Estimated by a model fitted to DFT

Task: estimate the estimated r2SCAN result for Se migration by the interstitial mechanism in GeO2 (P3121) (α-quartz, charge +2).
Answer: energy barrier for diffusion (excluding formation) 1.04 eV

Task: estimate the estimated HSE06 result for Se migration by the vacancy mechanism in Ge (Fd-3m) (diamond-cubic, on Ge's site, paired with a vacancy of Ge, charge -2).
Answer: diffusion barrier 1.44 eV

Q: What does estimated HSE06 give for Ca_i^+2 in GaSb (zinc-blende)?
A: The migration barrier is 1.27 eV.

Q: What does surrogate r2SCAN give for the Lu_Si–V_Si complex in fluorite-type CoSi2?
A: The migration barrier is 2.34 eV.